| Formula | Method | Remark | Result |
|---|---|---|---|
| monolayer HfS$_2$ on a Tl (10$\bar{1}$0) electrode | ML-r2SCAN+rVV10 | - | unrelaxed work of adhesion 0.50 J m-2 |
| IrSn in contact with O-terminated diamond (100) | ML-r2SCAN with HSE06 band edges | this method failed a lab check | n-SBH 3.18 eV |